Machine-learning estimates, not calculations

We ran surrogate r2SCAN+rVV10 on the Bi<sub>2</sub>O<sub>2</sub>Se(101) (I4/mmm)/Ag<sub>2</sub>BaSnS<sub>4</sub>(001) (I222) interface and found that its work of separation is 0.4 J/m².

We ran surrogate r2SCAN+rVV10 on F-43m LiAlSi(100) on Pnma SrSnO3(010) and found that its work of separation is 3.1 J/m².

When the Ni<sub>3</sub>Sn<sub>4</sub>(100) (C2/m)/CaSnF<sub>6</sub>(01-12) (R-3) interface is calculated with surrogate r2SCAN+rVV10 (remark: this method failed a lab check: work of separation), the work of separation is 0.8 J/m².

We ran surrogate r2SCAN+rVV10 on Cu(111) on Sc2Si2O7(110) (thortveitite structure) (remark: this method failed a lab check: a work of adhesion's change between two substrates) and found that its work of separation is 0.7 J/m².

When the Ti<sub>2</sub>O<sub>3</sub>(0001) (R-3c)/BaI<sub>2</sub>(001) (Pnma) interface is calculated with surrogate r2SCAN+rVV10 (remark: this method failed a lab check: work of separation), the work of separation is 0.9 J/m².

When the Si(110) (Fd-3m)/CuGaS<sub>2</sub>(101) (I-42d) interface is calculated with surrogate r2SCAN+rVV10, the work of separation is 1.6 J/m².

When P6/mmm TiB2(0001) on I4mm BaSrTi2O6(100) [perovskite (110)] is calculated with surrogate r2SCAN+rVV10 (remark: this method failed a lab check: work of separation), the work of separation is 2.9 J/m².

We ran surrogate r2SCAN+rVV10 on P41212 Ti5Si4(100) on R-3m CuRhO2(10-14) (remark: this method failed a lab check: work of separation) and found that its work of separation is 4.3 J/m².